Estimates for ideal, clean interfaces

surrogate r2SCAN+rVV10 run on orthorhombic CrB(021) deposited on rhombohedral InF3(01-12) (remark: this method failed a lab check: work of separation) finished: W_sep = 2.1 J/m2
surrogate r2SCAN+rVV10 run on R-3m PtTe(0001) on P41212 TeO2(110) (remark: this method failed a lab check: work of separation) finished: W_sep = 0.3 J/m2
surrogate r2SCAN+rVV10 run on marcasite-type CuSe2(010) deposited on tetragonal Mo3B2(100) finished: W_sep = 3.5 J/m2
surrogate r2SCAN+rVV10 run on Pmmn Cu3Al(021) on P4/mmm TaRu(110) finished: W_sep = 4 J/m2
surrogate r2SCAN+rVV10 run on Pm-3m Cu3Au(111) on P63/mmc ZrNi3(0001) finished: W_sep = 3.9 J/m2
surrogate r2SCAN+rVV10 run on bcc Ta(110) deposited on α-Ge3N4(10-10) (remark: this method failed a lab check: work of separation) finished: W_sep = 4.3 J/m2
surrogate r2SCAN+rVV10 run on tetragonal NbTe4(100) deposited on tetragonal Sr4As2O(001) (remark: this method failed a lab check: work of separation) finished: W_sep = 0.9 J/m2
surrogate r2SCAN+rVV10 run on hexagonal Ti3Se4(10-10) deposited on orthorhombic SiS2(100) (remark: this method failed a lab check: work of separation) finished: W_sep = 0.6 J/m2
surrogate r2SCAN+rVV10 run on P6/mmm BaAg5(10-10) on P6/mmm LaGa2(0001) finished: W_sep = 1.9 J/m2
surrogate r2SCAN+rVV10 run on hexagonal TaSi2(10-10) deposited on fcc Co(111) finished: W_sep = 4.1 J/m2
surrogate r2SCAN+rVV10 run on I4/m Hf5Te4(110) on P4/mmm TaRu(111) finished: W_sep = 2.5 J/m2
surrogate r2SCAN+rVV10 run on P21/c NdCuS2(001) on Fm-3m ZrO2(111) finished: W_sep = 0.8 J/m2